- two-layer AuI: ML-r2SCAN+rVV10 (remark: this method failed a lab check) work of separation W_sep 0.262 J m⁻²
- silver, Ba at infinite dilution: ML-r²SCAN E_sol relative to the pure solute element 1.05 eV
- O24 Pb6 Sr1 Ti2 Zn7 (R32): ML-r²SCAN r2SCAN high-frequency relative permittivity 5.39
- β-AlIn0.5Ga0.5O3/β-Al1.5In0.25Ga0.25O3 heterojunction, pseudomorphic on β-AlGaO3(−201): an ML model of a dielectric-dependent hybrid + spin-orbit coupling (remark: this method failed a lab check) CBO (second layer − the first layer) 0.80 eV
- Hf1 S5 Tb2 (Pnma): ML-r²SCAN mh* 0.69 m_0
- Hf3 N2 (R-3c), (02-21) surface: ML-r2SCAN+rVV10 surface energy σ 2.67 J m⁻²
- Pd(110)–single-layer PbI2 interface: ML-r2SCAN+rVV10 Wad (unrelaxed) 1.54 J m⁻²
- LiSbSe2 (C2/c): ML-GW (G₀W₀@r2SCAN) estimated E_gap 0.95 eV
- BiInSe3 (R3m), interstitial H: ML-DD-RSH-CAM (remark: further charges may be stable) (0/+1) charge transition level above the VBM 1.23 eV
- S5 Sc2 Se15 Y6 Zn8 (P1): ML-r2SCAN+rVV10 and HSE06 low-frequency dielectric constant 13.9
- As1 In1 Se1 Zn1 (R3m), interstitial hydrogen atom (H_i): an ML model of the study of a defect (r2SCAN+rVV10, against HSE06's band edges) (remark: further charges may be stable) defect formation enthalpy at mid-gap EF under the growth conditions most favourable to the defect 1.51 eV
- BaMg2Sb2 (P-3m1), interstitial H, in the growth that favours it most: ML-r2SCAN+rVV10 with HSE06 band edges (remark: further charges may be stable) formation energy for EF in the middle of the band gap 1.51 eV
- InGaN (In fraction 0.375)/InAlN (In fraction 0.125) heterojunction, pseudomorphic on Al0.5625Ga0.4375N(0001): ML-HSE06 + spin-orbit coupling (remark: this method failed a lab check) CBO (second layer − the first layer) 1.57 eV
- ordered CaMg0.5Zn1.5 (Fm-3m): ML-r²SCAN estimated E_gap 0.00 eV
- SnO2-Ga2O3-ZnO-In2O3 glass (22.2 mol% Ga2O3, 20.3 mol% ZnO and 4.4 mol% In2O3, balance SnO2): ML-r²SCAN (remark: a learned potential made the glass) static relative permittivity εr 13.8
- amorphous Si58Al33Ta9 oxide: ML-r²SCAN (remark: a learned potential made the glass) estimated bandgap energy with band tails included 4.10 eV